Rh9Fe (space group P4/m) was studied in ML-r2SCAN, where its intrinsic resistivity at 300 K equals 18.2 μΩ cm. The (10-10) facet of rhombohedral Cu4Al3 (space group R-3, no. 148) was studied in ML-r2SCAN, where its vacuum work function equals 4.55 eV.